hexagonal Ga3CoTi3Ge2 (space group No. 189)
functional: ML-r2SCAN meta-GGA
spin polarisation at Fermi level: 6 %